Machine-learning estimates, not calculations

[surrogate r²SCAN+rVV10] orthorhombic Cu2GeTe3 (101) covered by cubic Cu3Au (100): work of interfacial separation = 1.76 J m-2
[surrogate r²SCAN+rVV10] Fe2P-structured Pd2Si (0001)–La (111) interface (remark: this method has passed no lab check, and failed one on pairs that react): work of separation (WoS) = 3.05 J m-2
[surrogate r²SCAN+rVV10] cubic SrN2O6 (110) covered by orthorhombic Ti6Ge5 (010) (remark: this method failed a lab check: work of separation): work of interfacial separation = 2.97 J m-2
[surrogate r²SCAN+rVV10] α-AlAsO4 (10-12) covered by cubic YZn (110) (remark: this method failed a lab check: work of separation): work of interfacial separation = 3.28 J m-2
[surrogate r²SCAN+rVV10] rhombohedral B6P (10-11) covered by A15 Nb3Te (110) (remark: this method failed a lab check: work of separation): work of interfacial separation = 5.66 J m-2
[surrogate r²SCAN+rVV10] monoclinic TaS3 (10-2) covered by bcc V (100): work of interfacial separation = 3.41 J m-2
[surrogate r²SCAN+rVV10] Fd-3m TiW(100) [bcc (100)] on P-6m2 WN(10-10): work of interfacial separation = 3.85 J m-2
[surrogate r²SCAN+rVV10] R-3m Ti8C5(01-15) on I4/mmm In(110): work of interfacial separation = 2.64 J m-2
[surrogate r²SCAN+rVV10] cubic ZrRu (100) covered by tetragonal Zr2Si (001): work of interfacial separation = 5.53 J m-2
[surrogate r²SCAN+rVV10] cubic BaF2 (111) covered by hexagonal Hf2S (0001) (remark: this method failed a lab check: work of separation): work of interfacial separation = 0.98 J m-2
[surrogate r²SCAN+rVV10] hexagonal MoS2 (0001) covered by hexagonal GaN (0001)B: work of interfacial separation = 0.47 J m-2
[surrogate r²SCAN+rVV10] I4/mmm Pa(110) on I-42d AgAlS2(101) (remark: this method failed a lab check: work of separation): work of interfacial separation = 2.31 J m-2
[surrogate r²SCAN+rVV10] Rh(111) on Si3N4(0001) (β-silicon nitride structure) (remark: this method failed its lab check): work of separation (WoS) = 2.71 J m-2
[surrogate r²SCAN+rVV10] tetragonal TiSb2 (112) covered by monoclinic Pd7Se2 (100): work of interfacial separation = 2.61 J m-2
[surrogate r²SCAN+rVV10] tetragonal PdS (110) covered by rhombohedral As (0001) (remark: this method failed a lab check: work of separation): work of interfacial separation = 0.47 J m-2
[surrogate r²SCAN+rVV10] Ga(010) on NaF(110) (rock salt structure) (remark: this method failed a lab check: a work of adhesion's change between two substrates): work of separation (WoS) = 0.35 J m-2
[surrogate r²SCAN+rVV10] Fm-3m Au(111) on Fm-3m Na2O(111) (remark: this method failed a lab check: work of separation): work of interfacial separation = 0.68 J m-2
[surrogate r²SCAN+rVV10] antifluorite Na2Te (111) covered by D03 LaMg3 (111) (remark: this method failed a lab check: work of separation): work of interfacial separation = 0.85 J m-2
[surrogate r²SCAN+rVV10] P63/mmc Ti2GaN(0001) on Pm-3m LaPd3(110): work of interfacial separation = 4.19 J m-2
[surrogate r²SCAN+rVV10] zircon-type TaBO4 (100) covered by hexagonal InN (11-20): work of interfacial separation = 1.12 J m-2
[surrogate r²SCAN+rVV10] rhombohedral LiPb (10-11) covered by orthorhombic TiSi (210): work of interfacial separation = 1.31 J m-2
[surrogate r²SCAN+rVV10] rock-salt LiF (100) covered by cubic Fe (110) (remark: this method failed a lab check: work of separation): work of interfacial separation = 0.29 J m-2
[surrogate r²SCAN+rVV10] MnP-structured PtSi (011)–Ir (111) interface (remark: this method has passed no lab check, and failed one on pairs that react): work of separation (WoS) = 3.58 J m-2
[surrogate r²SCAN+rVV10] cubic Ca3BiN (110) covered by cubic BAs (110): work of interfacial separation = 0.98 J m-2
[surrogate r²SCAN+rVV10] orthorhombic ZrSi (111) covered by cubic ThN (100): work of interfacial separation = 1.76 J m-2
[surrogate r²SCAN+rVV10] Fm-3m Ir2P(111) on I-42d AgInTe2(001) (remark: this method failed a lab check: work of separation): work of interfacial separation = 1.88 J m-2
[surrogate r²SCAN+rVV10] Fm-3m HoTe(100) on P4/nmm LaOCl(001) (remark: this method failed a lab check: work of separation): work of interfacial separation = 0.64 J m-2
[surrogate r²SCAN+rVV10] antifluorite Li2O (111) covered by cubic SrHg (111) (remark: this method failed a lab check: work of separation): work of interfacial separation = 0.47 J m-2
[surrogate r²SCAN+rVV10] chalcopyrite MgGeAs2 (110) covered by tetragonal Ta2Se (001) (remark: this method failed a lab check: work of separation): work of interfacial separation = 0.32 J m-2
[surrogate r²SCAN+rVV10] tetragonal Ba2ZnN2 (001) covered by tetragonal V5Si3 (100) (remark: this method failed a lab check: work of separation): work of interfacial separation = 2.32 J m-2
[surrogate r²SCAN+rVV10] hexagonal NbAu2 (11-20) covered by hcp Os (10-11): work of interfacial separation = 4.94 J m-2
[surrogate r²SCAN+rVV10] orthorhombic HfGeTe4 (010) covered by tetragonal Y2BiO2 (001) (remark: this method failed a lab check: work of separation): work of interfacial separation = 1.94 J m-2